# Properties predicted by machine learning for possibly hypothetical materials (not simulated directly)

Li₄Nb₄Al₃Sb₃O₂₃ (Cmc2₁) by ML-r2SCAN+rVV10 → mean electron effective mass 2.25 electron masses
P213 RhSi(110) on P63/mmc YCuO2(11-20) by ML-r2SCAN+rVV10 with HSE06 band edges (remark: this method failed a lab check) → electron barrier 1.77 eV
interface of Sr₀.₅Pb₀.₅Zr₀.₇₅Hf₀.₂₅O₃ with NaTaO₃ (substrate: SrTiO₃(001)) by an ML model of a dielectric-dependent hybrid+SOC (remark: this method failed a lab check) → electron barrier from the first layer into the second -0.78 eV
Rb₂FrGaF₆ (P2₁) by ML-HSE06 hybrid DFT → predicted band gap 7.68 eV